Estimates from a network trained on simulations for real and hypothetical materials (not calculations):

[ML-r2SCAN] HgAs2Se4 (C2/m), (31-1) slab: surface energy = 0.15 J/m2